Surrogate-model predictions

monoclinic ZrO2 (space group P21/c), Fe on Zr's site next to a vacancy of O
functional: ML-HSE06
complex binding energy, Fe_Zr(-2) + v_O(0) → Fe_Zr–v_O(-2): 0.55 eV

C (space group Fd-3m), Ga on the C site paired with a C vacancy with charge -1, diamond-cubic
functional: estimated r2SCAN
diffusion barrier: 8.93 eV